# Surrogate-model predictions for known or invented materials (not first-principles results)

With ML-r2SCAN+rVV10 and r2SCAN, we obtain for InGdSe₂ (No. 8) a largest shear d of 29 pC/N.